ML estimates:

Within ML-HSE06, the (0001) surface of FeAl2F9 (P-3m1) (from the bulk band edges) is found to have an E_vac − E_VBM of 12.1 eV.
Fm-3m LaMg3(100) on Fm-3m Cu(100), fit 4 was studied in ML-r2SCAN+rVV10 (remark: this method failed a lab check), where its W_sep equals 2.4 J/m2.
the InxGa1−xN (x = 0.125)/AlxGa1−xN (x = 0.75) heterojunction grown on AlN(0001) was studied in ML-HSE06 with spin–orbit coupling (remark: this method failed a lab check), where its conduction band discontinuity ΔEc (positive if higher in Al0.75Ga0.25N) equals 1.4 eV.
MgMoC2 (R-3m) was studied in ML-r2SCAN, where its elastic shear modulus equals 129 GPa.
Within ML-r2SCAN, the rubidium strontium niobium oxide RbSr2Nb3O10 (P4/mbm, No. 127) is found to have a formation enthalpy of -3.1 eV per atom.
Within ML-r2SCAN, CaTi2ZnTe2O12 (P1) is found to have a predicted bandgap energy of 2.8 eV.
Within ML-r2SCAN, the (101) surface of CaSr2AlO4Cl (I4/mcm) is found to have an E_vac − E_VBM of 5.5 eV.
Within ML-r2SCAN+U and PBEsol+U, Sn2CoSbO8 (Cmmm, No. 65) is found to have an ε(0) of 16.
Na2Ga5Ag3Sn5Te12S8 (I-4) was studied in ML-r2SCAN+rVV10, where its effective mass (holes) equals 1.3 m0.
amorphous Fe45W33B22 was studied in ML-r2SCAN (remark: a learned potential made the glass), where its density (d) equals 12.4 g cm⁻³.
Within ML-PBEsol, the (110) facet of aluminum hydride Al2H (C222, No. 21) is found to have a specific surface energy of 0.7 J/m2.
the niobium nickel silicide Nb4NiSi (P4/mcc, No. 124) was studied in ML-r2SCAN, where its plasma frequency ωp equals 2.6 eV.